* Ca7N2Si3 (I4/mmm): ML-DFT (r2SCAN) shear modulus 40.0 GPa
* BiF8H2Sr (P-1): ML-DFT (r2SCAN) shear modulus 18.2 GPa
* ordered Na3.5Li0.5Fe4TeO7 (C2/m): ML-DFT (r2SCAN) shear modulus 45.1 GPa
* Ba8K14La4O41Si10 (R-3m): ML-DFT (r2SCAN) shear modulus 36.1 GPa
* Ga6Y2Zn (P-62m): ML-DFT (r2SCAN) shear modulus 35.3 GPa
* Ag3F12PbRb5 (P-31m): ML-r2SCAN+U shear modulus 11.8 GPa
* As2InRb3 (P3m1): ML-r2SCAN+rVV10 shear modulus 8.4 GPa
* H6Mn2Ni (I4/mmm): ML-DFT (r2SCAN) shear modulus 50 GPa
* HfMo2Ni6 (C2/m): ML-DFT (r2SCAN) shear modulus 88 GPa
* OsTa (Cmmm): ML-DFT (r2SCAN) shear modulus 103 GPa
* C15H16N2O4 (P-1): ML-r2SCAN+U shear modulus 5.5 GPa
* Ge2Nb2Y (I4/mmm): ML-DFT (r2SCAN) shear modulus 58 GPa